Estimates for ideal, clean interfaces

Within ML-predicted r2SCAN+rVV10, Fe(110) on W2B(101) (CuAl2 structure) (remark: this method has passed no lab check, and failed one on pairs that react) is found to have an ideal work of separation (W<sub>sep</sub>) of 5 J/m2. Within ML-predicted r2SCAN+rVV10, cubic LaSe (100) on tetragonal TaRu (110) is found to have a separation work of 2.3 J/m2. cubic HfW<sub>2</sub> (100) on L12 TmIn<sub>3</sub> (100) was studied in ML-predicted r2SCAN+rVV10, where its separation work equals 3.6 J/m2. a Mo (110)/V-terminated V<sub>2</sub>AlC (0001) (211 MAX structure) stack was studied in ML-predicted r2SCAN+rVV10 (remark: this method has passed no lab check, and failed one on pairs that react), where its ideal work of separation (W<sub>sep</sub>) equals 5.9 J/m2. P4/mmm CuAu(001) on F-43m AlSb(110) was studied in ML-predicted r2SCAN+rVV10 (remark: this method failed a lab check: work of separation), where its separation work equals 2 J/m2. Within ML-predicted r2SCAN+rVV10, P6/mmm VB2(10-11) on I41/amd WB(001) is found to have a separation work of 3.6 J/m2. cubic HfRu (111) on hexagonal Hf (10-10) was studied in ML-predicted r2SCAN+rVV10, where its separation work equals 5.1 J/m2. Within ML-predicted r2SCAN+rVV10, monoclinic NbSe<sub>3</sub> (001) on body-centered cubic Nb (110) is found to have a separation work of 2.9 J/m2. Within ML-predicted r2SCAN+rVV10, orthorhombic Cs<sub>2</sub>S<sub>3</sub> (010) on cubic NaCl (100) is found to have a separation work of 0.2 J/m2. P4/nmm LiOH(001) on P-3m1 SrMg2N2(10-11) was studied in ML-predicted r2SCAN+rVV10, where its separation work equals 0.8 J/m2. Within ML-predicted r2SCAN+rVV10, a Cu<sub>3</sub>Au (111)/PdCoO<sub>2</sub> (01−11) (delafossite structure) stack (remark: this method has passed no lab check, and failed one on pairs that react) is found to have an ideal work of separation (W<sub>sep</sub>) of 2 J/m2. cubic CoAl (110) on orthorhombic perovskite NdRhO<sub>3</sub> (001) was studied in ML-predicted r2SCAN+rVV10 (remark: this method failed a lab check: work of separation), where its separation work equals 3 J/m2. Within ML-predicted r2SCAN+rVV10, orthorhombic V<sub>2</sub>MoO<sub>8</sub> (010) on hexagonal BaAgP (11-20) is found to have a separation work of 1.5 J/m2. Within ML-predicted r2SCAN+rVV10, Pnma PtSi(101) on R-3m CaCN2(01-12) (remark: this method failed a lab check: work of separation) is found to have a separation work of 0.9 J/m2. Within ML-predicted r2SCAN+rVV10, hexagonal Nb<sub>2</sub>AlC (0001) on cubic CaSe (100) (remark: this method failed a lab check: work of separation) is found to have a separation work of 1.4 J/m2. cubic Fe (110) on orthorhombic Sr<sub>2</sub>Ta<sub>2</sub>O<sub>7</sub> (010) was studied in ML-predicted r2SCAN+rVV10 (remark: this method failed a lab check: work of separation), where its separation work equals 0.9 J/m2. Within ML-predicted r2SCAN+rVV10, cubic CsPbBr<sub>3</sub> (100) on cubic ZnTe (110) is found to have a separation work of 0.4 J/m2. Within ML-predicted r2SCAN+rVV10, CaF2-type NiSi<sub>2</sub> (110) on monoclinic InTaO<sub>4</sub> (110) (remark: this method failed a lab check: work of separation) is found to have a separation work of 1.4 J/m2. Fm-3m Pd(100) on P4/nmm LiOH(001) was studied in ML-predicted r2SCAN+rVV10 (remark: this method failed a lab check: work of separation), where its separation work equals 0.5 J/m2. Within ML-predicted r2SCAN+rVV10, P63/mmc GaS(0001) on Fdd2 PdF4(100) is found to have a separation work of 0.5 J/m2. Within ML-predicted r2SCAN+rVV10, P6/mmm NbB2(10-11) on I4/mmm Bi2O2Te(103) (remark: this method failed a lab check: work of separation) is found to have a separation work of 1.7 J/m2. P-4m2 AlInP2(112) [zincblende (110)] on I-42d CuInSe2(110) was studied in ML-predicted r2SCAN+rVV10, where its separation work equals 1.5 J/m2. cubic LaRh<sub>2</sub> (111) on trigonal IrGe<sub>4</sub> (0001) was studied in ML-predicted r2SCAN+rVV10, where its separation work equals 3.3 J/m2. Within ML-predicted r2SCAN+rVV10, tetragonal V<sub>3</sub>B<sub>2</sub> (110) on hexagonal NbAu<sub>2</sub> (10-10) is found to have a separation work of 5 J/m2. Within ML-predicted r2SCAN+rVV10, cubic ScPd<sub>3</sub> (110) on cubic TaC (100) is found to have a separation work of 2.6 J/m2. Within ML-predicted r2SCAN+rVV10, P63/mmc Ta4AlC3(0001) on Pm-3m ZrRh3(111) is found to have a separation work of 5.2 J/m2. hexagonal PtSb (10-10) on hexagonal Ti<sub>2</sub>AlC (0001) was studied in ML-predicted r2SCAN+rVV10, where its separation work equals 3.5 J/m2. cubic Laves phase LuIr<sub>2</sub> (110) on fcc Cu (100) was studied in ML-predicted r2SCAN+rVV10, where its separation work equals 4 J/m2. Within ML-predicted r2SCAN+rVV10, WC-type ZrTe (11-20) on orthorhombic RuP<sub>2</sub> (010) (remark: this method failed a lab check: work of separation) is found to have a separation work of 1.9 J/m2. Within ML-predicted r2SCAN+rVV10, tetragonal BaWO<sub>4</sub> (001) on tetragonal LaCuOS (102) is found to have a separation work of 0.9 J/m2. Within ML-predicted r2SCAN+rVV10, tetragonal MoO<sub>2</sub> (100) on orthorhombic Na<sub>2</sub>PtO<sub>2</sub> (011) (remark: this method failed a lab check: work of separation) is found to have a separation work of 1 J/m2. Y(0001) on Ti2N(111) (anti-rutile structure) was studied in ML-predicted r2SCAN+rVV10 (remark: this method has passed no lab check, and failed one on pairs that react), where its ideal work of separation (W<sub>sep</sub>) equals 2.5 J/m2.